Estimates from a network trained on simulations (not simulated directly):

ML-r2SCAN with HSE06's shift run on a-Hf0.53Si0.31Zr0.16O2 (remark: a learned potential made the glass; this method failed a lab check) finished: refractive index at 633 nm = 1.917
ML-hybrid DFT (HSE06) run on ZnTe (zinc telluride) in P63mc, (11-20) face, from the bulk band edges finished: EA = 3.23 eV
ML-r2SCAN+D4 run on Y3Ni2GeH2C in Pmma finished: abs(P(EF)) = 3.6 %
ML-DFT (r2SCAN) run on Pd2Cu3Au in P4/mmm finished: imaginary part of the interband dielectric function at 1.25 eV = 30.1
ML-DFT (r2SCAN) run on PbFCl-type neodymium oxide chloride finished: polaron mass for electrons = 1.01 m₀
ML-DFT (r2SCAN) run on B10Fe13Ni77 metallic glass (remark: a learned potential made the glass) finished: mean coordination number ⟨r⟩ = 12.2
ML-r2SCAN+rVV10 run on amorphous Ni54Si22Zn14Al10 oxide (remark: a learned potential made the glass) finished: average nearest-neighbor bond length = 1.906 Å
ML-DFT (r2SCAN) run on CsMnO4 (caesium permanganate) in Pnma finished: cohesive energy of the solid = 4.12 eV atom⁻¹
ML-DFT (r2SCAN) run on Fe3CuTc3Ni6Pd4 in P4/mmm finished: net magnetization = 0.720 T
ML-r2SCAN+rVV10 run on K2Tc2IBrCl12 in Pmn21 finished: gap to the next-higher conduction band = 0.00 eV
ML-r2SCAN + spin-orbit coupling run on K5InAg2Sb5As in Amm2 finished: spin splitting of the valence band = 7.22 meV
ML-r2SCAN+rVV10 run on RbInHg2S4 in I222 finished: electron effective mass along c = 0.41 m₀